Crystal & Space group & Functional & Predicted bandgap [eV] \\
\hline
BaLaZrCu$_3$Bi$_4$ & Cc & ML-HSE & 0.5 \\